- Sn2C (Cmcm): ML-DFT-r2SCAN electron-phonon resistivity at 300 K 21.3 μΩ-cm